Predictions of a model fitted to DFT for known or invented materials.

When a-Si0.5Ta0.4Ca0.1O2.1 is calculated with ML-r2SCAN+rVV10 (remark: a learned potential made the glass), the E_form is -3.02 eV atom⁻¹.

We ran ML-r2SCAN+rVV10 on a-SiOxNy (N/(N+O) = 0.06) (remark: a learned potential made the glass) and found that its E_form is -2.83 eV atom⁻¹.

When Co68Fe16Mo6Nb10 metallic glass is calculated with ML-DFT (r2SCAN) (remark: a learned potential made the glass), the E_form is 0.11 eV atom⁻¹.

When a-Pb0.55Hf0.45O1.45 is calculated with ML-r2SCAN+rVV10 (remark: a learned potential made the glass), the E_form is -2.56 eV atom⁻¹.

When amorphous Al54Sr29La17 oxide is calculated with ML-r2SCAN+rVV10 (remark: a learned potential made the glass), the E_form is -3.34 eV atom⁻¹.

We ran ML-r2SCAN+rVV10 on amorphous Bi33In10Te57 (remark: a learned potential made the glass) and found that its E_form is -0.16 eV atom⁻¹.

When amorphous B93In7 oxide is calculated with ML-r2SCAN+rVV10 (remark: a learned potential made the glass), the E_form is -2.50 eV atom⁻¹.

When a-Si0.63Y0.22Al0.15OxNy (N/(N+O) = 0.5) is calculated with ML-r2SCAN+rVV10 (remark: a learned potential made the glass), the E_form is -2.22 eV atom⁻¹.